Machine-learning estimates:

When monoclinic AlGa3N4(010) [wurtzite (11-20)] covered by rhombohedral Ba2PCl(0001) is calculated with ML-r2SCAN+rVV10 with HSE06 band edges, the VBO (Ba2PCl relative to AlGa3N4) is 1.84 eV.
We ran ML-r2SCAN with hybrid band edges on a-Al0.9Si0.1O1.55 in contact with GaAs (remark: a learned potential made the glass; this method failed a lab check) and found that its electron injection barrier is 2.42 eV.